film of HfO2(010) [Pbca] on orthorhombic TiP2S6(100) by ML-r²SCAN+rVV10 (remark: this method failed a lab check) => ideal work of separation (W_sep) 0.70 J/m^2
BaCo3(As2O7)2 (space group P2_1/c, No. 14) by ML-r²SCAN+U => shear elastic modulus 39.4 GPa